Cs2HgC2O6 [C2/m]
functional: ML-r2SCAN and HSE06
electronic dielectric constant: 2.83

Bi2Ca2O7 [C2/c]
functional: ML-DFT (r2SCAN)
electronic dielectric constant: 4.98

RaBiTeIrO8 [P1]
functional: ML-hybrid DFT (HSE06)
electronic dielectric constant: 4.76

AuCoNa2O4 [Amm2]
functional: ML-hybrid DFT (HSE06)
electronic dielectric constant: 4.03

Zn3Co2H4Pb3S3O18 [P21/m]
functional: ML-hybrid DFT (HSE06)
electronic dielectric constant: 3.39

Ga3SbTeSe2 [Cm]
functional: ML-DFT (r2SCAN)
high-frequency dielectric constant ε∞ (r2SCAN): 9.5

BaCl2·2H2O [P21/c]
functional: ML-DFT (r2SCAN)
electronic dielectric constant: 2.69

HgMgS2 [I-42d]
functional: ML-DFT (r2SCAN)
high-frequency dielectric constant ε∞ (r2SCAN): 5.50